Task: estimate the ML-r2SCAN+rVV10 with HSE06 band edges result for a Pt(001)/YF3(001) stack.
Answer: φBn 5.38 eV

Q: What does ML-r2SCAN+rVV10 with HSE06 band edges give for a Co(0001)/BiOCl(001) stack?
A: The φBn is -0.11 eV.

Task: estimate the ML-r2SCAN+rVV10 with HSE06 band edges result for a Ce(001)/bixbyite-type In2O3(110) stack.
Answer: φBn -0.65 eV

Task: estimate the ML-r2SCAN+rVV10 with HSE06 band edges result for Be(0001) on Sc2Si2O7(110) (thortveitite structure).
Answer: φBn 1.95 eV